| Crystal | Symmetry | Method | Result |
|---|---|---|---|
| trigonal cesium rubidium palladium fluoride Cs$_{7}$RbPd$_{4}$F$_{24}$ | #164 | ML-HSE06 | high-frequency relative permittivity 2.34 |
| C30H22N8O2 | P-1 | ML-HSEsol | high-frequency relative permittivity 3.19 |
| tetragonal MgSiN$_{2}$ | #92 | ML-r²SCAN | ε$_{∞}$ (r2SCAN) 3.99 |
| tetragonal Sr$_{23}$HgSi$_{8}$O$_{40}$ | #75 | ML-HSE06 | high-frequency relative permittivity 3.10 |
| monoclinic cesium magnesium sulfide Cs$_{2}$MgS$_{3}$ | #14 | ML-HSE06 | high-frequency relative permittivity 3.32 |
| Ca2ZnIrO6 | C2/m, #12 | ML-r²SCAN | high-frequency relative permittivity 7.54 |
| tetragonal Ba$_{4}$Al$_{2}$Te$_{2}$S$_{5}$ | #127 | ML-HSEsol | high-frequency relative permittivity 5.24 |
| rhombohedral sodium yttrium gallium chloride Na$_{2}$YGaCl$_{6}$ | #146 | ML-r²SCAN | ε$_{∞}$ (r2SCAN) 2.94 |